ML-hybrid DFT (HSE06) gives Cs₂Sr₃Mo₃Re₂O₂₀ [Cc, monoclinic] an estimated band gap E_g of 4.34 eV. ML-hybrid DFT (HSE06) predicts that Na4Sc3GaS8 [P-3m1] has an estimated band gap E_g of 2.00 eV. ML-hybrid DFT (HSE06) gives PbSi₃Se₄ [P-4c2, tetragonal] an estimated band gap E_g of 1.22 eV. ML-hybrid DFT (HSE06) predicts that La₄PtTeSe₂ [P2/m, monoclinic] has an estimated band gap E_g of 0.00 eV. ML-hybrid DFT (HSE06) gives FeB6Mo3N2 [Pmmn] an estimated band gap E_g of 0.00 eV. ML-hybrid DFT (HSE06) predicts that Cu8Ga7RuO16 [P1] has an estimated band gap E_g of 1.01 eV. ML-hybrid DFT (HSE06) gives Na₂CaMo₆Se₈ [P1, triclinic] an estimated band gap E_g of 1.70 eV. ML-hybrid DFT (HSE06) gives Ag₂GaAlSe₄ [I-4, tetragonal] an estimated band gap E_g of 1.88 eV. ML-HSEsol predicts that Mg₈Si₈Sb₁₅As [C2, monoclinic] has an estimated band gap E_g of 1.38 eV. ML-hybrid DFT (HSE06) gives CrPt₈Cu₂ [C2/m, monoclinic] an estimated band gap E_g of 0.00 eV. ML-hybrid DFT (HSE06) gives Zn₁₅SiB₂C₆ [Pmmn, orthorhombic] an estimated band gap E_g of 0.00 eV. ML-hybrid DFT (HSE06) predicts that CaBi₂Te₃ [P-3m1, trigonal] has an estimated band gap E_g of 0.60 eV. ML-hybrid DFT (HSE06) predicts that Sr₃Ca₂LuInSn₅O₁₈ [P2₁/m, monoclinic] has an estimated band gap E_g of 3.86 eV. ML-hybrid DFT (HSE06) gives Y₆CrO₁₂ [R-3, rhombohedral] an estimated band gap E_g of 1.75 eV. ML-hybrid DFT (HSE06) gives K₂Nd₁₈Te₂₁ [C2/m, monoclinic] (remark: 4f levels left out) an estimated band gap E_g of 0.00 eV. ML-GW (G0W0@r2SCAN) predicts that LuSc₂In₃S₉ [P-1, triclinic] has an estimated band gap E_g of 3.14 eV.